Learned estimates of DFT results:

- orthorhombic CdTcO3F3 (space group Pmn2_1): ML-HSE06 hybrid DFT predicted band gap 4.36 eV
- RaSrW2O8 (space group P-1): ML-HSE06 hybrid DFT predicted band gap 5.83 eV